Calculated results with some random noise added

Task: estimate the approximate hybrid DFT (HSE06) result for Al replacing La neighboring an O self-interstitial (Al_{La}–O_{i}) in hexagonal La2O3 in P-3m1, no. 164.
Answer: (0/2−) CTL above the VBM 2.87 eV

Task: estimate the approximate hybrid DFT (HSE06) result for C replacing N neighboring C replacing N (C_{N}–C_{N}) in wurtzite GaN.
Answer: (2+/1−) CTL above the VBM 1.39 eV